Surrogate-model predictions

Task: estimate the ML-r2SCAN+rVV10 result for the V (100)/MgGeP<sub>2</sub> (100) interface (remark: this method failed a lab check: work of separation).
Answer: W<sub>sep</sub> 3.56 J m⁻²

Task: estimate the ML-r2SCAN+rVV10 result for the Ba<sub>2</sub>TiO<sub>4</sub> (10-1)/GdScO<sub>3</sub> (100) interface.
Answer: W<sub>sep</sub> 1.66 J m⁻²